Learned estimates of DFT results for materials that may not exist (not calculations):

We ran ML-r2SCAN+rVV10 on the (1 0 2) face of C$_{7}$H$_{6}$HgMo$_{2}$Nb$_{4}$O$_{7}$ in P$\bar{1}$ and found that its E − E$_{VBM}$ of occupied surface states is 0.258 eV.
We ran ML-r2SCAN+rVV10 on the (102) surface of Ba3BAsS7 in Pnma and found that its E − E$_{VBM}$ of occupied surface states is 0.75 eV.